A fitted model's guesses for possibly hypothetical materials:

With ML-HSE06, we obtain for vanadium substituting for Nb in Be3NbTe4 (P-43m, no. 215) (remark: further charges may be stable) an acceptor level (0/1-) above E_v of 0.6 eV.
With ML-r2SCAN+U, we obtain for W2Pt4O7(PO4)4 (P-1, no. 2) a hole effective mass m_p* of 4 m0.